Machine-learning estimates, not calculations

PdGa(111) [P2_13] on ZnS(111)B [F-43m] by surrogate r²SCAN+rVV10 (remark: this method failed a lab check: work of separation) => work of separation 1.56 J/m²
TaN(10-10) [P-6m2] on HfTe3(001) [P2_1/m] by surrogate r²SCAN+rVV10 => work of separation 0.54 J/m²
PrSF(001) [P4/nmm] on CeO2(110) [Fm-3m] by surrogate r²SCAN+rVV10 => work of separation 0.96 J/m²
HfS2(0001) [P-3m1] on YNiSb(110) [F-43m] by surrogate r²SCAN+rVV10 => work of separation 0.97 J/m²
F-43m ZnSe(110) on Pnna BiTaO4(010) by surrogate r²SCAN+rVV10 => work of separation 0.37 J/m²
HgPo(110) [Fm-3m] on Nb3B4(001) [Immm] by surrogate r²SCAN+rVV10 => work of separation 2.77 J/m²
P6/mmm ThNi2(10-10) on F-43m InP(110) by surrogate r²SCAN+rVV10 (remark: this method failed a lab check: work of separation) => work of separation 3.1 J/m²
C2/c LiTa3O8(110) on Fd-3m Ca2Ta2O7(110) by surrogate r²SCAN+rVV10 => work of separation 0.64 J/m²
P6/mmm LaZn5(10-10) on R-3c Zr3O(10-11) by surrogate r²SCAN+rVV10 => work of separation 2.82 J/m²
WS2(0001) [P6_3/mmc] on WO3(001) [P4/nmm] by surrogate r²SCAN+rVV10 => work of separation 0.22 J/m²
As(0001) [R-3m] on AlP(111)B [F-43m] by surrogate r²SCAN+rVV10 (remark: this method failed a lab check: work of separation) => work of separation 0.36 J/m²
Lu(0001) [P6_3/mmc] on Pd3P2S8(0001) [P-3m1] by surrogate r²SCAN+rVV10 (remark: this method failed a lab check: work of separation) => work of separation 3.3 J/m²
Fm-3m PtSn2(110) on Pm-3m HoMg(110) by surrogate r²SCAN+rVV10 => work of separation 2.36 J/m²
FeNi(001) [P4/mmm] on Hf5Te4(100) [I4/m] by surrogate r²SCAN+rVV10 => work of separation 1.59 J/m²
Pm-3m ZrIr3(111) on P63mc AlN(11-20) by surrogate r²SCAN+rVV10 (remark: this method failed a lab check: work of separation) => work of separation 2.77 J/m²
R-3c LaCuO3(10-14) on Pm-3m ThTe(110) by surrogate r²SCAN+rVV10 => work of separation 5.87 J/m²
Al4C3(0001) [R-3m] on K2O(111) [Fm-3m] by surrogate r²SCAN+rVV10 => work of separation 0.38 J/m²
Fm-3m Rh2P(100) on I-4m2 KGa3(112) by surrogate r²SCAN+rVV10 (remark: this method failed a lab check: work of separation) => work of separation 3.52 J/m²
ThTe(111) [Pm-3m] on K2SiF6(111) [Fm-3m] by surrogate r²SCAN+rVV10 (remark: this method failed a lab check: work of separation) => work of separation 0.71 J/m²
P63/mmc Cr2AlC(0001) on Pmn21 Cu2MgSiS4(010) by surrogate r²SCAN+rVV10 (remark: this method failed a lab check: work of separation) => work of separation 1.99 J/m²
Im-3m V(100) on Pnma Pt2Ge3(100) by surrogate r²SCAN+rVV10 => work of separation 4.08 J/m²
Fm-3m Al(110) on P63/mmc TlInS2(10-12) by surrogate r²SCAN+rVV10 (remark: this method failed a lab check: work of separation) => work of separation 0.98 J/m²
P63/mmc Os(10-11) on Pnma SrCO3(100) by surrogate r²SCAN+rVV10 (remark: this method failed a lab check: work of separation) => work of separation 1.09 J/m²
Ga(010) deposited on BaF2(111) by surrogate r²SCAN+rVV10 (remark: this method failed a lab check: a work of adhesion's change between two substrates) => work of separation 0.42 J/m²